Rough figures, taken from calculations and perturbed at random.

We report the approximate HSE06 E_bind (energy cost of separating the pair) for neutral defects for a zinc substitutional on gallium neighboring interstitial gallium in β-Ga2O3 (C2/m, No. 12) as about 4.11 eV.
Note that the approximate r²SCAN+rVV10 with HSE06 band edges hole injection barrier for monolayer h-BN on Ir(110) is about 3.61 eV.
The approximate r²SCAN with HSE06 band edges result for the electron injection barrier of ScGa2 in contact with Si(110) (remark: this method failed its lab check) is about 0.20 eV.
Modelling a magnesium substitutional on zirconium neighboring an interstitial fluorine atom in monoclinic ZrO2 (remark: Mg_Zr–F_i(-1) can rearrange into a lower defect; Mg_Zr–F_i can rearrange into a lower defect; the host may rearrange around F_i(0); F_i can rearrange into a lower defect) with approximate HSE06, one finds that the E_bind (energy cost of separating the pair) for neutral defects is about 0.41 eV.
What does approximate dielectric-dependent hybrid with spin–orbit coupling give for the valence band discontinuity ΔEv (positive if higher in PbSnO3) of the interface of PbSnO3 with BaZr0.75Sn0.25O3 on BaZr0.75Sn0.25O3(001)? about 0.82 eV.
The approximate dielectric-dependent hybrid with spin–orbit coupling result for the conduction band discontinuity ΔEc (positive if higher in β-Al0.75In0.25GaO3) of β-Al0.75Ga1.25O3/β-Al0.75In0.25GaO3 on β-Ga2O3(−201) is 0.05 eV.
For a phosphorus substitutional on silicon neighboring a phosphorus substitutional on silicon in HfSiO4 (I4_1/amd, No. 141) (remark: some electrons of P_Si–P_Si(-4) may be the host's own; P_Si–P_Si(-4) may not be converged; some electrons of P_Si–P_Si(-6) may be the host's own; P_Si–P_Si(-6) may not be converged; the host may rearrange around P_Si–P_Si(-6)), approximate r2SCAN gives the (4−/6−) CTL above the VBM as about 6.3 eV.
For 1L-CdPSe3/1L-WSe2 (remark: this method failed a lab check: barrier for holes), we find the approximate r²SCAN+rVV10 with HSE06 band edges valence band discontinuity ΔEv (positive if higher in WSe2) to be about 0.64 eV.
Approximate PBE0 E_bind (energy cost of separating the pair) for (Si_Hf–Y_Hf)^0 formed from Si_Hf^+ + Y_Hf^- for a silicon antisite on the hafnium site neighboring an yttrium substitutional on hafnium in hafnon (HfSiO4): 0.90 eV.
As for Fm-3m SrF2(110) on Ia-3 La2O3(110), the valence band discontinuity ΔEv (positive if higher in SrF2) with approximate r²SCAN+rVV10 with HSE06 band edges comes out at -2.97 eV.
